Predictions of a model fitted to DFT (not simulated directly):

amorphous Bi55Ta32Zr13 oxide | ML-r2SCAN+rVV10 (remark: a learned potential made the glass) | Young's modulus 67 GPa
rhombohedral Nd4Si3S12 in R3c, no. 161 | ML-HSE06 (remark: 4f levels left out) | predicted band gap 3.30 eV
In0.3125Ga0.6875Sb/In0.25Al0.75As0.5Sb0.5 heterojunction grown on Si(001) | ML-HSE06 + SOC (remark: this method failed a lab check) | hole barrier from the first layer into the second 0.87 eV
Ca4Ir7V6 in Im-3m | ML-r2SCAN | bulk modulus 149 GPa
monoclinic Sc4Zr2SiS5 in C2/m, no. 12 | ML-PBEsol | energy of formation -1.72 eV/atom
WS2 in P63/mmc, P on S's site | an ML model of the study of a defect (r2SCAN+rVV10, against HSE06's band edges) (remark: further charges may be stable) | defect's formation energy in mid-gap, under the growth that favours it 0.45 eV
triclinic AuHf15O32 in P1, no. 1, oxygen self-interstitial | ML-HSE06 (remark: further charges may be stable) | transition level above valence band (0/-1) 1.37 eV
Cd (10-10)–monolayer GaSe interface | ML-r2SCAN+rVV10 | unrelaxed work of separation 0.30 J/m²
In0.875Ga0.125As/In0.9375Ga0.0625P heterojunction grown on GaSb(001) | ML-HSE06 + SOC (remark: this method failed a lab check) | electron barrier from the first layer into the second 0.47 eV
(100) monoclinic Ba2AlSbAs surface in P2_1/m, no. 11 | ML-r2SCAN+rVV10 | surface energy 0.47 J/m2
(010) monoclinic AgZnAsS3 surface in Cc, no. 9 | ML-r2SCAN+rVV10 | ionization energy 5.88 eV
monoclinic KPuVCuO5 in P2/c, no. 13 | ML-r2SCAN+U (remark: without LO-TO splitting) | top optical phonon 766 cm-1
trigonal Ge3SiO8 in P3_221, no. 154, substitutional iodine impurity at the oxygen site, at the allowed chemical potentials that minimize its formation energy | ML-r2SCAN with HSE06 band edges (remark: further charges may be stable) | formation energy with Fermi level in mid gap 1.70 eV
Sr2GaSnSb in P21/m | ML-r2SCAN+rVV10 | bulk modulus 32.7 GPa
tetragonal Ca4GeP4 in P4_2/nmc, no. 137, hydrogen interstitial defect | ML-HSE06 (remark: further charges may be stable) | transition level above valence band (+1/0) 0.77 eV
In0.9375Ga0.0625As0.5P0.5/Al0.25Ga0.75As heterojunction grown on InAs(110) | ML-HSE06 + SOC (remark: this method failed a lab check) | hole barrier from the first layer into the second -0.27 eV
cubic ZrPd6Ga in F-43m, no. 216 | ML-r2SCAN | energy of formation -0.63 eV/atom
a-SiO2/(Ge,Yb)O_x/a-HfO2 (Ge:Yb = 50:50 in the interlayer) | ML-r2SCAN (remark: a learned potential made the glass; this method failed a lab check; the HfO2 is largely crystalline) | threshold shift -0.124 V
solid solution of chromium in ruthenium at a temperature of 600 K | ML-r2SCAN | free energy of segregation to grain boundaries -0.18 eV
rhombohedral RaNi4O8 in R-3m, no. 166, calculated at 300 K | ML-r2SCAN | isotopically pure lattice thermal conductivity 11.3 W/(m K)
glassy Ge33As20Te29Se18 | ML-r2SCAN+rVV10 (remark: a learned potential made the glass) | Young's modulus 25.3 GPa
monoclinic Ba2Ag2Te3 in C2/m, no. 12 | ML-HSE06 | predicted band gap 1.74 eV
Pb3Ag on amorphous HfO2 | ML-r2SCAN (remark: a learned potential made the glass) | unrelaxed work of separation 0.25 J/m²
Pm-3m CsPbBr3 (100) contacted by P6_3/mmc Os (0001) | ML-r2SCAN+rVV10 with HSE06 band edges (remark: this method failed a lab check) | electron barrier 0.69 eV